Machine-learning estimates, not calculations

Calculations on ThIr5(0001) (P6/mmm) covered by Zn(0001) (P6_3/mmc) with surrogate r²SCAN+rVV10 yield a work of separation W_sep of 3.87 J/m2.

Calculations on BeS(110) (F-43m) covered by Cs2GeF6(110) (Fm-3m) with surrogate r²SCAN+rVV10 yield a work of separation W_sep of 0.33 J/m2.

With surrogate r²SCAN+rVV10, we obtain for In(110) (I4/mmm) covered by TmIn3(110) (Pm-3m) a work of separation W_sep of 1.43 J/m2.

Calculations on K2Te(111) (Fm-3m) covered by ScAl3(100) (Pm-3m) with surrogate r²SCAN+rVV10 (remark: this method failed a lab check: work of separation) yield a work of separation W_sep of 0.3 J/m2.

Calculations on Ga2O3(100) (C2/m) covered by TaTe4(100) (P4/mcc) with surrogate r²SCAN+rVV10 (remark: this method failed a lab check: work of separation) yield a work of separation W_sep of 0.32 J/m2.

With surrogate r²SCAN+rVV10, we obtain for TaS3(10-2) (P2_1/m) covered by Mo(110) (Im-3m) a work of separation W_sep of 2.51 J/m2.

With surrogate r²SCAN+rVV10, we obtain for VB2(10-12) (P6/mmm) covered by TiGa3(112) (I4/mmm) a work of separation W_sep of 3.54 J/m2.

With surrogate r²SCAN+rVV10, we obtain for K2PtCl4(111) (P4/mmm) covered by TlBiS2(10-11) (R-3m) a work of separation W_sep of 0.4 J/m2.

With surrogate r²SCAN+rVV10, we obtain for YTaO4(001) (P2/c) covered by BiO2(100) (C2/c) a work of separation W_sep of 0.41 J/m2.

Calculations on Fm-3m NaI(100) on P-3m1 SnS2(0001) with surrogate r²SCAN+rVV10 yield a work of separation W_sep of 0.2 J/m2.

Calculations on TiO2(110) (P4_2/mnm) covered by Hf3AlN(001) (Cmcm) with surrogate r²SCAN+rVV10 (remark: this method failed a lab check: work of separation) yield a work of separation W_sep of 2.5 J/m2.

With surrogate r²SCAN+rVV10, we obtain for Pm-3m K3OI(100) on R-3m B6O(01-12) a work of separation W_sep of 2.41 J/m2.

With surrogate r²SCAN+rVV10, we obtain for Cu2GeSe3(010) (Cc) covered by P(010) (Cmce) a work of separation W_sep of 0.24 J/m2.

With surrogate r²SCAN+rVV10, we obtain for IrGe4(10-11) (P3_121) covered by Zr3Al3C5(0001) (P6_3/mmc) a work of separation W_sep of 2.1 J/m2.

With surrogate r²SCAN+rVV10, we obtain for La(111) on top of YF3(010) (remark: this method failed a lab check: a work of adhesion's change between two substrates) a work of separation W_sep of 0.7 J/m2.

Calculations on Ti3B4(001) (Immm) covered by NbP(103) (I4_1md) with surrogate r²SCAN+rVV10 yield a work of separation W_sep of 3.49 J/m2.